# A fitted model's guesses for materials that may not exist (not calculations)

Calculations on the TaCr/a-SiO₂ interface with ML-r²SCAN (remark: a learned potential made the glass; this method failed a lab check) yield a gate electrode EWF of 4.01 eV.

With ML-r²SCAN, we obtain for the crystalline PtZrC₂/a-ZrO₂ interface (remark: a learned potential made the glass; this method failed a lab check) a gate electrode EWF of 4.22 eV.

With ML-r²SCAN, we obtain for Pt3La on amorphous SiO2 (remark: a learned potential made the glass; this method failed a lab check) a gate electrode EWF of 3.74 eV.

Calculations on the In/a-Al₂O₃ interface with ML-r²SCAN (remark: a learned potential made the glass; this method failed a lab check) yield a gate electrode EWF of 3.90 eV.

Calculations on the crystalline ScBiN₂/a-HfSiO₄ interface, with 7 interfacial O atoms per nm² with ML-r²SCAN (remark: a learned potential made the glass; this method failed a lab check) yield a gate electrode EWF of 4.82 eV.

With ML-r²SCAN, we obtain for the AlSi/a-HfO₂ interface (remark: a learned potential made the glass; this method failed a lab check) a gate electrode EWF of 3.45 eV.

With ML-r²SCAN, we obtain for the Ta₃V/a-HfO₂ interface, with 2 interfacial O atoms per nm² (remark: a learned potential made the glass; this method failed a lab check) a gate electrode EWF of 3.84 eV.

With ML-r²SCAN, we obtain for the ScY/a-ZrO₂ interface, with 7 interfacial O atoms per nm² (remark: a learned potential made the glass; this method failed a lab check) a gate electrode EWF of 3.50 eV.

Calculations on the W₃Pb/a-ZrO₂ interface with ML-r²SCAN (remark: a learned potential made the glass; this method failed a lab check) yield a gate electrode EWF of 4.31 eV.

Calculations on the crystalline Cu₃ZrTa₄/a-ZrO₂ interface with ML-r²SCAN (remark: a learned potential made the glass; this method failed a lab check) yield a gate electrode EWF of 3.74 eV.

With ML-r²SCAN, we obtain for Nb3Cu on amorphous ZrO2 with 4.5 O/nm² between them (remark: a learned potential made the glass; this method failed a lab check) a gate electrode EWF of 4.01 eV.

With ML-r²SCAN, we obtain for crystalline PtW on amorphous Al2O3 (remark: a learned potential made the glass; this method failed a lab check) a gate electrode EWF of 4.87 eV.

Calculations on crystalline Ti3VN4 on amorphous HfO2 with 7 O/nm² between them with ML-r²SCAN (remark: a learned potential made the glass; this method failed a lab check) yield a gate electrode EWF of 5.42 eV.

Calculations on the crystalline Tc₃Ru/a-HfO₂ interface, with 4.5 interfacial O atoms per nm² with ML-r²SCAN (remark: a learned potential made the glass; this method failed a lab check) yield a gate electrode EWF of 4.69 eV.

With ML-r²SCAN, we obtain for the crystalline MoZrN₂/a-HfSiO₄ interface (remark: a learned potential made the glass; this method failed a lab check) a gate electrode EWF of 3.83 eV.

With ML-r²SCAN, we obtain for the BeCo/a-HfO₂ interface (remark: a learned potential made the glass; this method failed a lab check) a gate electrode EWF of 3.85 eV.

Calculations on the largely disordered Be₃W/a-HfO₂ interface with ML-r²SCAN (remark: a learned potential made the glass; this method failed a lab check) yield a gate electrode EWF of 3.81 eV.

Calculations on Ti3Ag on amorphous ZrO2 with ML-r²SCAN (remark: a learned potential made the glass; this method failed a lab check) yield a gate electrode EWF of 3.76 eV.

With ML-r²SCAN, we obtain for the NiSc/a-ZrO₂ interface (remark: a learned potential made the glass; this method failed a lab check) a gate electrode EWF of 3.62 eV.

Calculations on the GaRu/a-HfO₂ interface, with 4.5 interfacial O atoms per nm² with ML-r²SCAN (remark: a learned potential made the glass; this method failed a lab check) yield a gate electrode EWF of 4.74 eV.

With ML-r²SCAN, we obtain for the Pt₃Sc/a-SiO₂ interface (remark: a learned potential made the glass; this method failed a lab check) a gate electrode EWF of 4.44 eV.

With ML-r²SCAN, we obtain for the BiCa/a-Al₂O₃ interface (remark: a learned potential made the glass; this method failed a lab check) a gate electrode EWF of 3.48 eV.

With ML-r²SCAN, we obtain for the crystalline Os₃Ir/a-HfO₂ interface, with 2 interfacial O atoms per nm² (remark: a learned potential made the glass; this method failed a lab check) a gate electrode EWF of 4.97 eV.

With ML-r²SCAN, we obtain for the crystalline Zr/a-HfSiO₄ interface, with 7 interfacial O atoms per nm² (remark: a learned potential made the glass; this method failed a lab check) a gate electrode EWF of 3.92 eV.